# Estimates from a network trained on simulations for materials that may not exist (not simulated directly)

When P6_3/mmc WS2(0001) on top of P4_2/nmc ZrO2(101) is calculated with ML-r2SCAN+rVV10 with HSE06 band edges, the valence offset (film less substrate) is 2.74 eV. When P-3m1 La2O2Se(0001) on top of Cmc2_1 Al4CO4(110) is calculated with ML-r2SCAN+rVV10 with HSE06 band edges, the valence offset (film less substrate) is 1.02 eV.